Learned estimates of DFT results for materials that may not exist (not simulated directly):

With ML-HSE06, we obtain for Ac2ScSbO7 in Imma an α_el of 19 Å³ per formula unit. With ML-r²SCAN, we obtain for Zr3NP in Cmcm a longitudinal sound velocity v_L of 6.9 km s⁻¹.